Every entry in this file is a machine-learned estimate of what the listed functional would return, not a calculated or measured result. Some random noise has been added.

For the relaxed work of separation of an interface holding O at 2.2 atoms per nm² between In(101) and Mo-ended CuAl2-type Mo2B(001) (remark: this method has passed no lab check, and failed one on pairs that react), ML-predicted r2SCAN+rVV10 yields about 2.2 J/m2.
We report the ML-predicted r2SCAN+rVV10 relaxed interfacial work of separation for the In(101)/Mo-ended cubic perovskite-type SrMoO3(001) junction incorporating B at 0.50 monolayer coverage (remark: this method has passed no lab check, and failed one on pairs that react) as 1.18 J/m2.
Applied to the RuAl(110)/WC-ended W2C(110) (ζ-Fe2N structure) junction incorporating 1.0e15 atoms/cm² of C (remark: not checked against measurements), ML-predicted r2SCAN gives the interfacial work of separation as about 2.9 J/m².
Modelling an interstitial O atom held at the dopant-decorated vacancy PV in Si with ML-predicted HSE06, one finds that the sequential binding energy (energy with which the preformed neutral cluster holds one further neutral interstitial) is 2.3 eV.
Based on ML-predicted HSE06, the pair binding energy (energy of the isolated neutral defects minus that of the neutral pair) for an interstitial H atom immediately neighbouring one Ru atom in place of a host Hf atom in polar orthorhombic HfO2 is estimated at 5.08 eV.
If you need the trapping energy (energy released when the neutral cluster binds one more neutral interstitial) for an interstitial B atom trapped by a dopant-vacancy complex of composition P3V in germanium, ML-predicted HSE06 gives 3.8 eV.
Estimated trapping energy (energy released when the neutral cluster binds one more neutral interstitial) for an interstitial Fe atom added to a dopant-vacancy complex of composition Al4V in Ge (Fd-3m) (ML-predicted HSE06): 1.9 eV.
The ML-predicted r2SCAN number for the dopant segregation energy (positive if the dopant prefers the semiconductor interior to every interface site) of the Ge_Si substitutional defect placed at the Nb3Ge-on-Si(111) interface (remark: an idealized interface) is about -0.4 eV.
The entry for an interstitial Zr atom at the interface that SiGe(110) forms with Na (remark: an idealized interface) records the ML-predicted r2SCAN interfacial segregation energy as about -1.3 eV.
For the H-on-O substitution in the first coordination shell of Zr substituting for In in InGaZnO4 (P2/m), the defect binding energy (pair and separate parts all uncharged, positive means bound) at the ML-predicted HSE06 level of theory is 0.49 eV.
The ML-predicted r2SCAN data give the minimum segregation energy (interface minus semiconductor interior, at the most favourable site) for interstitial Hf at the interface of amorphous ErLaO3 on Si(001) (remark: an idealized interface; a learned potential made the glass) as -7.76 eV.
If ML-predicted r2SCAN+rVV10 is used for the RuAl(110)/Sr-ended orthorhombic perovskite-type SrHfO3(101) boundary decorated with an amount of F equivalent to 0.45 ML (remark: this method failed a lab check: a work of adhesion's change between two substrates), the resulting relaxed work of separation is about 1.5 J/m².
With the ML-predicted HSE06 functional, the defect-defect binding energy for a complex of the Ti-on-Al substitution and the As-on-O substitution at nearest-neighbour separation in Al2O3 (C2/m) (remark: all defects neutral) works out to 3.85 eV.
Evaluating the complex binding energy (sum of the two neutral formation energies minus that of the neutral pair) for a pair of adjacent defects in SiGe (F-43m) comprising Co at a site normally held by Si and substitutional W on the Ge site with ML-predicted HSE06 gives 1.0 eV.
We report the ML-predicted r2SCAN segregation energy (energy change on moving the dopant from inside the semiconductor to its most stable interface site) for P occupying one Si site at the interface that Si(001) forms with GdSi2 (remark: an idealized interface) as about -1.13 eV.
With ML-predicted HSE06, the complex binding energy (sum of the two neutral formation energies minus that of the neutral pair) for the 1NN complex of a single Fe interstitial with Se on the As sublattice in InGaAs2 (P-4m2) is 0.6 eV.
[ML-predicted HSE06] The defect-pair binding energy for Cd at a site normally held by Si directly beside substitutional Li in silicon (remark: all defects neutral) is about 1.7 eV.
Result for the Mg(0001)/TiB(210) (FeB structure) stack with 6.4e14 atoms/cm² of H between the layers (remark: not checked against measurements), ML-predicted r2SCAN level, relaxed separation work: 1.5 J/m2.
